Estimated by a model fitted to DFT

{"formula": "ZrO2", "sg": "P42/nmc", "case": "Na migration by the interstitial mechanism, tetragonal, charge +1", "xc": "ML-estimated HSE06", "diffusion barrier [eV]": 1.89}
{"formula": "LiTaO3", "case": "interstitial As, q = -1, rhombohedral", "xc": "ML-estimated HSE06", "hopping barrier for long-range diffusion [eV]": 0.78}
{"formula": "TaC", "case": "Nb_C–V_C complex, rock-salt", "xc": "surrogate r2SCAN", "migration enthalpy [eV]": 4.2}
{"formula": "TiSi2", "sg": "Fddd", "case": "vacancy-assisted Cd on Si sites (with V_Si), C54", "xc": "ML-predicted r2SCAN", "migration enthalpy [eV]": 1.42}
{"formula": "4H-SiC", "case": "0 state of Cu on interstitial sites", "xc": "estimated r2SCAN", "migration barrier [eV]": 0.89}
{"formula": "SiO2", "sg": "P3221", "case": "interstitially diffusing Fe in the +3 charge state, α-quartz", "xc": "ML-r2SCAN", "long-range migration barrier [eV]": 0.21}
{"formula": "TiO2", "case": "Ta(i)^+5, rutile", "xc": "surrogate r2SCAN", "hopping barrier for long-range diffusion [eV]": 1.41}
{"formula": "C", "sg": "Fd-3m", "case": "tellurium hopping via vacancies, diamond-cubic, on C's site, paired with a vacancy of C, charge +1", "xc": "surrogate r2SCAN", "rate-limiting migration barrier [eV]": 10.65}
{"formula": "ZnO", "sg": "P63mc", "case": "C migration by the vacancy mechanism, wurtzite, on Zn's site, paired with a vacancy of Zn, charge 0", "xc": "ML-estimated r2SCAN", "diffusion barrier [eV]": 2.66}
{"formula": "SnO2", "case": "In on interstitial sites carrying total charge +1, rutile", "xc": "surrogate HSE06", "hopping barrier for long-range diffusion [eV]": 0.63}
{"formula": "fluorite-type calcium fluoride", "case": "interstitial vanadium diffusion, q = +2", "xc": "ML-HSE06", "migration barrier [eV]": 2.23}
{"formula": "TaN", "case": "Na_N-V_N pair, WC-type", "xc": "estimated r2SCAN", "migration enthalpy [eV]": 4.47}
{"formula": "WS2", "case": "interstitial Se atom [0], bulk 2H", "xc": "surrogate r2SCAN", "migration barrier [eV]": 0.85}
{"formula": "ZnS", "sg": "F-43m", "case": "vacancy-mediated Ta_Zn (V_Zn partner) in the +1 charge state, zinc-blende", "xc": "ML-predicted r2SCAN", "diffusion barrier [eV]": 1.69}
{"formula": "BAs", "case": "Ge_B bound to a nearest-neighbour B vacancy, q = 0, zinc-blende", "xc": "ML-estimated r2SCAN", "migration energy [eV]": 3.84}
{"formula": "NiSi", "sg": "Pnma", "case": "vacancy-mediated I diffusion, orthorhombic, on Ni's site, paired with a vacancy of Ni", "xc": "ML-r2SCAN", "activation energy for migration [eV]": 2.36}